Estimated by a model fitted to DFT

The nearest-neighbour configuration of one B atom in place of a host Sc atom and the Fe interstitial in cubic Sc2O3 in Ia-3 was studied in ML-HSE06, where its neutral-state association energy equals 1.31 eV.

Within ML-r2SCAN, Se_C–V_C pair in charge state -1 in C (diamond-cubic) is found to have a migration barrier of 8.61 eV.